formula & space group & case & method & remark & charge-state transition level (+/0) referenced to the VBM [eV] \\
\hline
Ba$_{2}$GeTe$_{2}$Se$_{2}$ & P2$_{1}$/m, monoclinic & nitrogen substituting for germanium & ML-DD-RSH-CAM & further charges may be stable & 0.83 \\
InAsO4 & P2/c & S on O's site & ML-r2SCAN with HSE06 band edges & further charges may be stable & 1.55 \\
Ag$_{2}$V$_{4}$O$_{11}$ & C2/m, monoclinic & barium substituting for silver & ML-r2SCAN with HSE06 band edges & further charges may be stable & 1.91 \\
Sr$_{2}$InMoO$_{6}$ & P2$_{1}$/c, monoclinic & gallium substituting for strontium & ML-r2SCAN with HSE06 band edges & further charges may be stable & 1.28 \\
MgGeN$_{2}$ & Pna2$_{1}$, orthorhombic & terbium substituting for magnesium & ML-r2SCAN with HSE06 band edges & further charges may be stable; 4f levels left out & 4.00 \\
NaBaBO$_{3}$ & C2/m, monoclinic & thorium substituting for barium & ML-HSE06 & further charges may be stable & 4.94 \\
YNbO4 & P2/c & interstitial Nb & ML-DD-RSH-CAM & further charges may be stable & 4.47 \\
AlAs & F$\bar{4}$3m, cubic & oxygen substituting for arsenic & ML-DD-RSH-CAM & further charges may be stable & 1.02 \\
Ga3AlSb4 & P-43m & Sb on Ga's site & ML-r2SCAN+rVV10 with HSE06 band edges & further charges may be stable & 0.79 \\
Y9Ga5S21 & P63 & Zn on S's site & ML-DD-RSH-CAM & further charges may be stable & 2.51 \\
Ba$_{2}$CaAl$_{2}$As$_{4}$ & C2/m, monoclinic & lanthanum substituting for barium & ML-HSE06 & further charges may be stable & 0.79 \\
ZrScFeIrO$_{7}$ & R3m, rhombohedral & nitrogen substituting for oxygen & ML-r2SCAN with HSE06 band edges & further charges may be stable & 0.45 \\
CaAl$_{2}$O$_{4}$ & Cmcm, orthorhombic & calcium-on-aluminum antisite & ML-DD-RSH-CAM & further charges may be stable & 1.04 \\
C16H12K2O6 & P21/c & Cl on O's site & ML-HSE06 & further charges may be stable & 2.65 \\
La$_{2}$Cu$_{2}$O$_{2}$TeS & P4mm, tetragonal & hafnium substituting for lanthanum & ML-HSE06 & further charges may be stable & 1.77 \\
SrSnO$_{3}$ & I4/mcm, tetragonal & vanadium substituting for tin & ML-HSE06 & further charges may be stable & 2.06 \\
HgZn$_{3}$Te$_{4}$ & Pm, monoclinic & magnesium substituting for mercury & ML-r2SCAN+rVV10 with HSE06 band edges & further charges may be stable & 0.01 \\
Sm$_{4}$Si$_{2}$O$_{7}$Se$_{3}$ & I4$_{1}$/amd, tetragonal & zirconium substituting for samarium & ML-r2SCAN with HSE06 band edges & further charges may be stable; 4f levels left out & 2.26 \\
CsKU$_{2}$BrClO$_{6}$ & C2/c, monoclinic & oxygen monovacancy & ML-r2SCAN with HSE06 band edges & further charges may be stable & 2.68 \\
NaLi2YAs2 & P-62m & Li on Y's site & ML-HSE06 & further charges may be stable & 0.01 \\
BaHfFe2Te3O2 & P63mc & O vacancy & ML-HSE06 & further charges may be stable & 0.58 \\
Zn$_{3}$Se$_{2}$S & Cc, monoclinic & aluminum substituting for zinc & ML-HSE06 & further charges may be stable & 2.67 \\
NaLi$_{2}$Mg$_{6}$Al$_{2}$InSe$_{12}$ & I$\bar{4}$2m, tetragonal & magnesium-on-lithium antisite & ML-r2SCAN+rVV10 with HSE06 band edges & further charges may be stable & 3.03 \\
BaCaAsF & P4/nmm, tetragonal & arsenic-on-fluorine antisite & ML-r2SCAN with HSE06 band edges & further charges may be stable & 0.73 \\
BaMoO$_{4}$ & I4$_{1}$/a, tetragonal & carbon substituting for oxygen & ML-HSE06 & further charges may be stable & 3.57 \\
Tb7Cu3Te12 & P31m & Cu on Te's site & ML-DD-RSH-CAM & further charges may be stable; 4f levels left out & 0.99 \\
CaGeN2 & I-42d & N on Ge's site & ML-HSE06 & further charges may be stable & 1.94 \\
Ti$_{3}$Si$_{2}$GeO$_{12}$ & I$\bar{4}$, tetragonal & chlorine substituting for oxygen & ML-HSE06 & further charges may be stable & 3.82 \\
ZnSn2O5 & Cmcm & interstitial H & ML-HSE06 & further charges may be stable & 2.76 \\
IrP$_{2}$ & P2$_{1}$/c, monoclinic & selenium substituting for phosphorus & ML-HSE06 & further charges may be stable & 1.13 \\
BaSm$_{2}$PtO$_{5}$ & P4/mbm, tetragonal & zirconium substituting for samarium & ML-HSE06 & further charges may be stable; 4f levels left out & 2.87 \\